Machine-learning estimates, not calculations

film of orthorhombic FeAl₃Si₂(110) on hexagonal NbAu₂(101̄0) by ML-predicted r²SCAN+rVV10 -> work of separation 4.2 J/m²
film of tetragonal NbPd₃(101) on tetragonal CdSnAs₂(110) by ML-predicted r²SCAN+rVV10 (remark: this method failed a lab check: work of separation) -> work of separation 2.63 J/m²